Machine-learning estimates, not calculations

According to ML-estimated r2SCAN+rVV10, Ru (10$\bar{1}$1) covered by Nb (110) has a work of separation of 5.73 J/m². According to ML-estimated r2SCAN+rVV10, SrGa$_2$Te$_4$ (010) covered by Nb$_4$O$_5$ (201) (remark: this method failed a lab check: work of separation) has a work of separation of 1.09 J/m².